A fitted model's guesses (not simulated directly):

When a (111) slab of barium dioxide (C2/c, No. 15) (from the bulk band edges) is calculated with ML-HSE06, the ionization potential (IP) is 4.58 eV. We ran ML-r2SCAN+rVV10 on the (100) surface of In3GaAs4 (P-43m) (from the bulk band edges) and found that its ionization potential (IP) is 4.76 eV. When the (102) surface of Ca2InO3Br (P41) (from the bulk band edges) is calculated with ML-HSE06, the ionization potential (IP) is 6.23 eV. We ran ML-r2SCAN on a (01-12) slab of Be1 H3 Rb1 (R-3m, No. 166) (from the bulk band edges) and found that its ionization potential (IP) is 4.68 eV. When the (10-11) surface of CsLuO2 (R-3m) (from the bulk band edges) is calculated with ML-HSE06, the ionization potential (IP) is 3.41 eV. When the (001) surface of Ba3PbCl8 (I4/mmm) (from the bulk band edges) is calculated with ML-HSE06, the ionization potential (IP) is 7.43 eV. We ran ML-r2SCAN on the (0001) surface of Ba5V3O12F (P63/m) (from the bulk band edges) and found that its ionization potential (IP) is 5.70 eV. We ran ML-HSE06 on a (110) slab of Li1 Se2 Si1 (P-1, No. 2) (from the bulk band edges) and found that its ionization potential (IP) is 5.72 eV. We ran ML-r2SCAN+rVV10 on a (130) slab of Cu1 Hf1 Rb1 S3 (Cmcm, No. 63) (from the bulk band edges) and found that its ionization potential (IP) is 4.11 eV. We ran ML-HSE06 on a (010) slab of Al3 In1 O6 (Pna21, No. 33) (from the bulk band edges) and found that its ionization potential (IP) is 8.87 eV. We ran ML-HSE06 on the (20-1) surface of GeSiSe3 (C2/m) (from the bulk band edges) and found that its ionization potential (IP) is 5.34 eV. We ran ML-HSE06 on a (130) slab of Er1 Li1 S3 Sr1 (Cmcm, No. 63) (from the bulk band edges) (remark: 4f levels left out) and found that its ionization potential (IP) is 5.31 eV. We ran ML-HSE06 on a (100) slab of Ge1 S4 Tl4 (Pa-3, No. 205) (from the bulk band edges) and found that its ionization potential (IP) is 5.19 eV. When a (01-1) slab of I4 In1 Sn1 (P1, No. 1) (from the bulk band edges) is calculated with ML-r2SCAN+rVV10, the ionization potential (IP) is 5.88 eV. When the (112) surface of CsSeO2F (Pnma) (from the bulk band edges) is calculated with ML-r2SCAN+U, the ionization potential (IP) is 6.55 eV. We ran ML-r2SCAN on a (100) slab of Ca1 Ge1 Mn1 (P4/nmm, No. 129) (from the bulk band edges) and found that its ionization potential (IP) is 3.42 eV. When a (110) slab of Ba2 O8 Ti3 (C2/m, No. 12) (from the bulk band edges) is calculated with ML-HSE06, the ionization potential (IP) is 5.81 eV. When a (110) slab of In1 O6 V2 (P-1, No. 2) (from the bulk band edges) is calculated with ML-r2SCAN+U, the ionization potential (IP) is 5.95 eV. When a (110) slab of Ce1 O16 Th7 (Fm-3m, No. 225) (from the bulk band edges) is calculated with ML-HSE06, the ionization potential (IP) is 6.00 eV. We ran ML-HSE06 on the (010) surface of Bi3FeO6 (Cmc21) (from the bulk band edges) and found that its ionization potential (IP) is 6.47 eV. We ran ML-HSE06 on a (012) slab of yttrium sesquisulfide (Pnma, No. 62) (from the bulk band edges) and found that its ionization potential (IP) is 5.95 eV. We ran ML-r2SCAN+rVV10 on the (011) surface of K3TaS4 (Pnma) (from the bulk band edges) and found that its ionization potential (IP) is 4.86 eV. We ran ML-HSE06 on a (102) slab of Bi2 Cl1 Lu1 O4 (P4/mmm, No. 123) (from the bulk band edges) and found that its ionization potential (IP) is 6.42 eV. We ran ML-HSE06 on a (100) slab of F6 Fr3 Sc1 (Fm-3m, No. 225) (from the bulk band edges) and found that its ionization potential (IP) is 7.60 eV. When the (001) surface of As4S3 (P21/m) (from the bulk band edges) is calculated with ML-r2SCAN+rVV10, the ionization potential (IP) is 5.90 eV. When a (11-24) slab of Al1 In1 O3 (P63/mmc, No. 194) (from the bulk band edges) is calculated with ML-HSE06, the ionization potential (IP) is 7.69 eV. When the (111) surface of YNpCl6 (C2) (from the bulk band edges) is calculated with ML-r2SCAN+rVV10, the ionization potential (IP) is 6.02 eV. We ran ML-HSE06 on a (101) slab of Al2 O6 Sr1 Th1 (I4/mmm, No. 139) (from the bulk band edges) and found that its ionization potential (IP) is 6.70 eV. When a (101) slab of Ga2 Sn1 Tc1 (P-421m, No. 113) (from the bulk band edges) is calculated with ML-HSE06, the ionization potential (IP) is 4.58 eV. We ran ML-HSE06 on a (100) slab of Cl17 P1 W6 (C2, No. 5) (from the bulk band edges) and found that its ionization potential (IP) is 6.87 eV. When a (11-1) slab of silicon(IV) sulfide (C2, No. 5) (from the bulk band edges) is calculated with ML-HSE06, the ionization potential (IP) is 7.56 eV. We ran ML-HSE06 on a (10-14) slab of Ba2 Ni1 O6 Te1 (R-3m, No. 166) (from the bulk band edges) and found that its ionization potential (IP) is 5.57 eV.